A fitted model's guesses (not first-principles results).

With ML-r²SCAN, we obtain for ThNiCr2 (Cmcm) a λ × ρ0 of 24 ×10⁻¹⁶ Ω m².